Estimates, from a fitted model

Columns: ML-estimated heat of formation [eV/atom]; ML-estimated thermal conductivity [W/(cm K)]; ML-estimated volume per atom [Å³]; ML-estimated melting point [K]
Cs4HgCO5: -1.55 0.0060 23.4 890
BaHg(CS3)2: -0.60 0.0077 22.9 870
Ca5In3: -0.46 0.054 32.6 1100
CdRh2: -0.01 0.268 15.60 1500
Br2O3: -0.04 0.0210 17.89 380
TiAu0.09H1.41: -0.46 0.133 9.03 1300
I3CdRb: -1.13 0.00372 39.9 660
La2GeO4S: -3.00 0.0247 16.45 1900
Cl2O3: 0.01 0.0240 17.39 260
Ca4B7H29: -0.34 0.0384 9.36 740
P6S2O19: -1.99 0.0292 13.31 570
Li4SiO4: -2.69 0.0427 9.21 1500
BiZn2: 0.03 0.116 24.1 600
Ni4C: 0.02 0.252 9.87 1400
Ca3TeO6: -2.73 0.0340 12.93 2400
Li6YCl9: -2.24 0.0113 20.0 810